Surrogate-model predictions

## Pm-3m YZn(111) on Fm-3m Rh(111)
ML-predicted r2SCAN+rVV10 results
W$_{sep}$: 4.1 J/m2

## hexagonal Ti$_{2}$AlC(0001)/monoclinic BiVO$_{4}$(010) interface
ML-predicted r2SCAN+rVV10 results
remark: this method failed a lab check: work of separation
W$_{sep}$: 3.97 J/m2

## Fm-3m Ir2P(110) on Fm-3m Pd(110)
ML-predicted r2SCAN+rVV10 results
W$_{sep}$: 4.11 J/m2

## Rh(111)/Ni$_{2}$Si(210) interface
ML-predicted r2SCAN+rVV10 results
remark: this method has passed no lab check, and failed one on pairs that react
W$_{sep}$: 4.42 J/m2

## Pb(001)/YTaO$_{4}$(010) interface
ML-predicted r2SCAN+rVV10 results
remark: this method failed a lab check: a work of adhesion's change between two substrates
W$_{sep}$: 0.4 J/m2

## Pt(111)/YPO$_{4}$(100) interface
ML-predicted r2SCAN+rVV10 results
remark: this method failed a lab check: a work of adhesion's change between two substrates
W$_{sep}$: 0.85 J/m2

## Pm-3m NdB6(111) on Pm-3n V3Sn(100)
ML-predicted r2SCAN+rVV10 results
W$_{sep}$: 2.82 J/m2

## tetragonal Zr$_{9}$S$_{2}$(001)/tetragonal Zr$_{3}$GeO$_{8}$(001) interface
ML-predicted r2SCAN+rVV10 results
remark: this method failed a lab check: work of separation
W$_{sep}$: 2.79 J/m2

## rhombohedral MgAl$_{2}$Se$_{4}$(0001)/rhombohedral YOF(0001) interface
ML-predicted r2SCAN+rVV10 results
W$_{sep}$: 0.35 J/m2

## P4/mmm TiAl(110) on P-3m1 MgAl2C2(0001)
ML-predicted r2SCAN+rVV10 results
remark: this method failed a lab check: work of separation
W$_{sep}$: 1.98 J/m2

## P42/mnm MgSb2O6(001) on P42/mnm FeF2(001)
ML-predicted r2SCAN+rVV10 results
W$_{sep}$: 2.65 J/m2

## tetragonal CaHI(001)/cubic SrF$_{2}$(110) interface
ML-predicted r2SCAN+rVV10 results
W$_{sep}$: 0.22 J/m2

## P6/mmm ScB2(10-11) on P63/mmc Cd(10-10)
ML-predicted r2SCAN+rVV10 results
W$_{sep}$: 1.81 J/m2

## rhombohedral CaCN$_{2}$(11$\bar{2}$0)/cubic C(111) interface
ML-predicted r2SCAN+rVV10 results
W$_{sep}$: 1.16 J/m2

## tetragonal Mo$_{3}$B$_{2}$(201)/rhombohedral RbHoO$_{2}$(10$\bar{1}$4) interface
ML-predicted r2SCAN+rVV10 results
remark: this method failed a lab check: work of separation
W$_{sep}$: 1.18 J/m2

## cubic CdS(110)/trigonal CaCd$_{2}$Sb$_{2}$(0001) interface
ML-predicted r2SCAN+rVV10 results
W$_{sep}$: 0.64 J/m2

## I4/m Nb5Se4(110) on P42/mnm MoO2(001)
ML-predicted r2SCAN+rVV10 results
W$_{sep}$: 1.49 J/m2

## Pna21 ZnSiN2(100) on Immm Na2PtO2(011)
ML-predicted r2SCAN+rVV10 results
W$_{sep}$: 1.64 J/m2

## monoclinic NbAs$_{2}$(20$\bar{1}$)/orthorhombic SrGa$_{2}$Te$_{4}$(110) interface
ML-predicted r2SCAN+rVV10 results
remark: this method failed a lab check: work of separation
W$_{sep}$: 0.8 J/m2

## tetragonal CuAl$_{2}$(211)/hexagonal V$_{2}$AlC(0001) interface
ML-predicted r2SCAN+rVV10 results
W$_{sep}$: 4.09 J/m2

## tetragonal V$_{8}$N(110)/hexagonal AgAlO$_{2}$(10$\bar{1}$0) interface
ML-predicted r2SCAN+rVV10 results
remark: this method failed a lab check: work of separation
W$_{sep}$: 3.25 J/m2

## cubic CoSi$_{2}$(110)/monoclinic NbSb$_{2}$(001) interface
ML-predicted r2SCAN+rVV10 results
W$_{sep}$: 3.34 J/m2

## cubic Mo$_{3}$Al$_{2}$C(100)/cubic LiGa(100) interface
ML-predicted r2SCAN+rVV10 results
W$_{sep}$: 3 J/m2

## cubic Al(111)/orthorhombic SrCaSi(100) interface
ML-predicted r2SCAN+rVV10 results
remark: this method failed a lab check: work of separation
W$_{sep}$: 1.09 J/m2

## cubic ThP(100)/cubic K$_{2}$SiF$_{6}$(111) interface
ML-predicted r2SCAN+rVV10 results
remark: this method failed a lab check: work of separation
W$_{sep}$: 0.31 J/m2

## tetragonal Nb$_{3}$B$_{2}$(100)/hexagonal CdS(11$\bar{2}$0) interface
ML-predicted r2SCAN+rVV10 results
remark: this method failed a lab check: work of separation
W$_{sep}$: 2.16 J/m2

## cubic LaCd(110)/tetragonal CuGaSe$_{2}$(110) interface
ML-predicted r2SCAN+rVV10 results
remark: this method failed a lab check: work of separation
W$_{sep}$: 1.78 J/m2

## orthorhombic NiGe(001)/orthorhombic YSi(111) interface
ML-predicted r2SCAN+rVV10 results
W$_{sep}$: 2.21 J/m2

## Pm-3m NbIr3(110) on I4/m Hf5Te4(100)
ML-predicted r2SCAN+rVV10 results
W$_{sep}$: 3.86 J/m2

## cubic PbTe(100)/monoclinic CuNbO$_{3}$(110) interface
ML-predicted r2SCAN+rVV10 results
W$_{sep}$: 0.62 J/m2

## P63/mmc MnSb(10-10) on P-6m2 NbN(10-10)
ML-predicted r2SCAN+rVV10 results
W$_{sep}$: 1.48 J/m2

## orthorhombic Zr$_{3}$AlN(010)/orthorhombic LaScO$_{3}$(001) interface
ML-predicted r2SCAN+rVV10 results
remark: this method failed a lab check: work of separation
W$_{sep}$: 2.19 J/m2